# ML estimates for real and hypothetical materials

With ML-r²SCAN, we obtain for Rh4 Ta1 (I4/m, tetragonal) an ω_p of 4.4 eV.
Calculations on As1 H1 Na2 (Cmcm, orthorhombic) with ML-r2SCAN+rVV10 yield a hole effective mass m_h* of 0.9 mₑ.
Calculations on Ca1 Hf1 S4 Se2 Y2 (R-3m, rhombohedral) with ML-r²SCAN (remark: without LO-TO splitting) yield a highest phonon wavenumber at q = 0 (without LO–TO splitting) of 320 cm-1.
With ML-r²SCAN, we obtain for crystalline Nb3ZrN4 on an a-ZrO2 substrate (remark: a learned potential made the glass; this method failed a lab check) an EWF of 3.6 eV.
With ML-r²SCAN, we obtain for amorphous Zr18.9Hf14.4B1.8O56.5N8.4 (remark: a learned potential made the glass) a low-frequency dielectric constant of 23.
With ML-r2SCAN+U+rVV10, we obtain for Br8 Mn3 Pb1 (C2/c, monoclinic) an electron band mass of 1.6 mₑ.
Calculations on B7 N7 Te2 Zn2 (P3, trigonal) with ML-G0W0 with spin-orbit coupling yield a predicted bandgap energy of 2.6 eV.
With ML-r2SCAN+rVV10 with HSE06 band edges, we obtain for P63/mmc Ru(10-10) on F-43m ZnS(100) (remark: this method failed a lab check) a Schottky barrier height for electrons of 1.9 eV.